Compound; Space group; Case; Theory; Remark; Result
MoSi2; P6222; Si migration by the vacancy mechanism, path: the easiest; ML-HSE06 on a learned potential's paths; -; migration barrier Em 0.43 eV
tetragonal AgLiZnCTe4; I-4; B(C) defect; ML-HSE06; further charges may be stable; trap level Et − Ev (0/-) 0.22 eV
film of AgMg (110) on La2SiO5 (100) (X1 oxyorthosilicate structure); -; -; ML-r2SCAN+rVV10; this method failed a lab check; work of separation W_sep 0.99 J m-2
Pm-3m LaB6(111) on P63/mmc WS2(0001); -; -; ML-r2SCAN+rVV10; this method failed a lab check; work of separation W_sep 0.42 J m-2
rhombohedral K4CeBi3S8; R-3m; -; ML-HSE06; -; estimated band gap Eg 2.36 eV
hexagonal AgCuAl2O4; P-6m2; Er-for-Ag substitution; ML-r2SCAN with HSE06 band edges; "further charges may be stable; 4f levels left out"; trap level Et − Ev (+/0) 1.73 eV
triclinic Ti3Fe5Sn3MoO24(0 1 0) slab; P1; -; ML-r2SCAN+U+rVV10; -; IP 6.89 eV
tetragonal CaPWO6; P4_2nm; -; ML-r2SCAN+U; -; shear modulus G 73 GPa